Machine-learning estimates, not calculations

β-Ga2O3, Be atom at an interstitial site beside substitutional Sc on the Ga sublattice
functional: ML-predicted HSE06
complex binding energy for total charge 0: 0.22 eV

Cu2O [Pn-3m], P on Cu's site next to S on O's site
functional: ML-predicted HSE06
remark: shallow levels aren't counted
+1/0 ionization level above the VBM: 1.05 eV

4H-SiC, Cd_Si + V_Si complex [0]
functional: ML-predicted r2SCAN
migration barrier: 5.13 eV

bixbyite Y2O3, Be at a site normally held by Y as a nearest neighbour of the Ni_i defect
functional: ML-estimated HSE06
remark: shallow levels aren't counted
ε(-1/-2) above the valence band maximum: 5.36 eV